Please note that all values here are machine-learned estimates of the indicated method's results, not actual calculations or measurements. Some random noise has been added.

Surrogate r2SCAN+rVV10 work of separation after relaxation for the interface between Al3Sc(111) and 4H-type SiC(11-20) containing 4.7 atoms/nm² of B (remark: this method failed its lab check): 2.9 J/m2.
For reference, the surrogate r2SCAN+rVV10 work of separation (relaxed, with the impurity staying on whichever surface gives the lower energy) for Cr(110) on CaF2(111) (fluorite structure) with 11.8 N atoms per square nanometre where the two meet (remark: this method failed a lab check: a work of adhesion's change between two substrates) is about 0.5 J/m².
Method: surrogate r2SCAN+rVV10; property: relaxed film-substrate work of separation; structure: B-ended aluminium diboride-type TaB2(0001) covered first with 12.1 atoms of H per square nanometre and then with Cu(111) (remark: this method has passed no lab check, and failed one on pairs that react); value: 0.9 J/m².
Q: What is the surrogate r2SCAN relaxed separation work for the Sn(100)/niobium monoxide-type NbO(110) junction incorporating N at a dose of 1.1e15 cm^-2 (remark: not checked against measurements)? A: 0.5 J/m2.
According to surrogate r2SCAN, the relaxed adhesion energy (work per area to split the interface, minimized over which surface keeps the impurity) for Sn(100) on Ni2B(101) (CuAl2 structure) with 1.1e15 atoms/cm² of F where the two meet (remark: not checked against measurements) equals 1.1 J/m².
Our surrogate r2SCAN estimate of the impurity-modified work of separation for the RuAl(110)/Re-ended rhenium diboride-type ReB2(0001) interface with 5.9e14 atoms/cm² of P (remark: not checked against measurements) is 2.47 J/m2.
This section concerns the Cu(001)/VN(110) (rock salt structure) interface with 4.9e14 N atoms per square centimetre (remark: not checked against measurements), whose relaxed work of adhesion in surrogate r2SCAN is about 1.7 J/m².
At the surrogate r2SCAN level, the relaxed adhesion energy (work per area to split the interface, minimized over which surface keeps the impurity) for Pd-ended delafossite-type PdCoO2(0001) coated with Au(111), with a sheet density of 6.3e14 S atoms per cm² at the boundary (remark: not checked against measurements) is 0.2 J/m².
The entry for the Cu(111)-on-Zr-ended ZrB2(0001) (aluminium diboride structure) interface carrying B at a dose of 6.6e14 cm^-2 (remark: not checked against measurements) records the surrogate r2SCAN work of adhesion (energy per area to part the interface into relaxed surfaces, leaving the impurity where the energy is lower) as 4.0 J/m2.
Modelling Sb(0001) on LaPO4(010) (monazite structure) with 4.6e14 F atoms per square centimetre trapped beneath the film (remark: this method failed a lab check: a work of adhesion's change between two substrates) with surrogate r2SCAN+rVV10, one finds that the work of separation (relaxed, with the impurity staying on whichever surface gives the lower energy) is 0.5 J/m².
The separation energy per unit area (after relaxation, impurity kept on the side that minimizes the energy) obtained with surrogate r2SCAN+rVV10 for an overlayer of Ag(111) on Sr-ended orthorhombic perovskite-type SrHfO3(010) with an amount of Mn equivalent to 1/4 ML at the buried interface (remark: this method failed a lab check: a work of adhesion's change between two substrates) is 1.6 J/m2.
For Rh(001) on CaF2(111) (fluorite structure) with H at 5.9 atoms per nm² trapped beneath the film (remark: this method failed a lab check: a work of adhesion's change between two substrates), we find the surrogate r2SCAN+rVV10 relaxed separation work (lower of the values for leaving the impurity on the film or on the substrate) to be 0.42 J/m².
For the Mo(110)/rhombohedral perovskite-type LaAlO3(10-10) interface after the addition of B at 10.7 atoms per nm² (remark: this method failed a lab check: a work of adhesion's change between two substrates), the relaxed work of separation at the surrogate r2SCAN+rVV10 level of theory is about 2.0 J/m².
Surrogate r2SCAN puts the relaxed film-substrate work of separation for Tl(0001)/W2C(111) (ζ-Fe2N structure) with P at an areal density of 9.5 nm^-2 between film and substrate (remark: not checked against measurements) at 0.6 J/m².
Next is In(101) deposited over 1.0e15 O atoms per square centimetre on Mo2C(111) (ζ-Fe2N structure) (remark: this method has passed no lab check, and failed one on pairs that react), where surrogate r2SCAN+rVV10 puts the work of separation after relaxation at 1.6 J/m².
The value we adopt for the surrogate r2SCAN relaxed adhesion energy (work per area to split the interface, minimized over which surface keeps the impurity) of the Pd(001)/wolframite-type InTaO4(-111) junction incorporating Cr at a dose of 2.1e14 cm^-2 (remark: not checked against measurements) is 0.8 J/m2.
